A fitted model's guesses for real and hypothetical materials (not first-principles results)

Within ML-DFT (r2SCAN), Mg in Ni at 900 K is found to have a Gibbs free energy of grain boundary segregation of -0.55 eV. the Au host with Hf solute at T = 500 K was studied in ML-DFT (r2SCAN), where its Gibbs free energy of grain boundary segregation equals -0.18 eV. O in an hcp Co matrix (T = 600 K) was studied in ML-DFT (r2SCAN), where its Gibbs free energy of grain boundary segregation equals -0.89 eV. Within ML-DFT (r2SCAN), the Cu host with Tl solute at T = 500 K is found to have a Gibbs free energy of grain boundary segregation of -0.75 eV. the Rh host with B solute at T = 600 K was studied in ML-DFT (r2SCAN), where its Gibbs free energy of grain boundary segregation equals -1.18 eV. As in Au at 800 K was studied in ML-DFT (r2SCAN), where its Gibbs free energy of grain boundary segregation equals -0.38 eV. the Pd host with O solute at T = 500 K was studied in ML-DFT (r2SCAN), where its Gibbs free energy of grain boundary segregation equals -0.58 eV. Within ML-DFT (r2SCAN), the W host with Re solute at T = 700 K is found to have a Gibbs free energy of grain boundary segregation of -0.55 eV. I in Cu at 550 K was studied in ML-DFT (r2SCAN), where its Gibbs free energy of grain boundary segregation equals -1.29 eV. Within ML-DFT (r2SCAN), Ru in Au at 550 K is found to have a Gibbs free energy of grain boundary segregation of -0.10 eV. Within ML-DFT (r2SCAN), I in Ni at 550 K is found to have a Gibbs free energy of grain boundary segregation of -1.33 eV. Cr in an hcp Co matrix (T = 750 K) was studied in ML-DFT (r2SCAN), where its Gibbs free energy of grain boundary segregation equals -0.17 eV.